Formula  Symmetry  System  Functional  Remark  Result
ScIn3/CdZnTe2(001) stack  -  -  ML-r2SCAN with HSE06 band edges  this method failed a lab check  E_F − E_v at the interface 1.1 eV
IrPS  P2_13, cubic  -  ML-r²SCAN  -  ε_ion 2.4
CaNAt  P4/nmm, tetragonal  -  ML-r2SCAN with spin–orbit coupling  -  r2SCAN+SOC band gap 1.5 eV
Mg6Pd5Pt  Cmmm, orthorhombic  -  ML-r²SCAN  -  E_coh (SOC) 3.7 eV atom⁻¹
film of NaF(100) (Fm-3m) on MoO3(100) (Pnma)  -  -  ML-r2SCAN+rVV10  -  dipole-induced potential shift at the interface -0.4 eV
Cu3CrRh2S2  Cmm2, orthorhombic  -  ML-r²SCAN  -  N(E_F) including spin-orbit coupling 0.36 per eV per atom
Dy3ScInGa3O12  P6_3/mmc, hexagonal  -  ML-r²SCAN  4f levels left out  predicted minimum vertical gap between the valence and conduction bands 3.4 eV
LaAu6Ru6  Immm, orthorhombic  -  ML-r²SCAN  -  intensity reflection coefficient at 550 nm 62 %
RaN4O4  I4_1/amd, tetragonal  -  ML-r²SCAN  -  elastic constant C11 55 GPa
KCu2NbSe4  Ama2, orthorhombic  niobium-site iron (Fe_Nb), growth conditions most conducive to defect formation  ML-r2SCAN+rVV10 with HSE06 band edges  further charges may be stable  defect formation energy ΔH_D,q (q = +1, E_F = E_V) 0.3 eV
Nb2VNO8  Cmc2_1, orthorhombic  -  ML-r2SCAN with spin–orbit coupling  -  VB spin splitting 0.0 meV
Ca7H12Cl2  Cc, monoclinic  -  ML-r2SCAN shifted to the HSE06 gap  -  direct contribution to the absorption coefficient at 589 nm 0 per μm
Hf3Al5In5Ge2O25  Cmc2_1, orthorhombic  -  ML-r2SCAN+U  -  maximum ω_LO(Γ) 881 cm⁻¹
AgPd(SeO4)2  C2/m, monoclinic  calculated at 300 K  ML-r²SCAN  -  percent of lattice heat conduction due to interband phonon tunneling 22
Zn2SiO4  R-3, rhombohedral  neutral zinc vacancy (V_Zn), under zinc-rich conditions  ML-r²SCAN  -  ΔE_f without atomic relaxation 8 eV
CuBe4Al  Pmmn, orthorhombic  -  ML-r²SCAN  -  Young's modulus E 256 GPa
Rb3Ti11PN14  Amm2, orthorhombic  -  ML-r²SCAN  -  Im ε_inter at ħω = 5 eV 6.7
TiV2Sb3  Cmmm, orthorhombic  -  ML-r2SCAN+rVV10  -  CIELAB lightness L* 74
Zn5Fe6SiAu6  Pnma, orthorhombic  -  ML-r²SCAN  -  elastic constant C11 186 GPa
K14Rb2CaMg7H8F24  P2_1/c, monoclinic  -  ML-r²SCAN  -  total intensity of the IR-active modes 18957 km/mol
FePd6Ag5  Cmmm, orthorhombic  -  ML-r²SCAN  -  E_coh (SOC) 3.8 eV atom⁻¹
Ca2Hf15Zr3Nb10Pd30  R3  -  ML-r²SCAN  -  atomization energy per atom 5.7 eV atom⁻¹
Zn2NiSnAsP2  Cmmm  -  ML-HSE06  -  predicted band gap with SOC 0.0 eV
Sr2CoGa3  P6_3/mmc, hexagonal  -  ML-r²SCAN  -  CIELAB lightness L* 78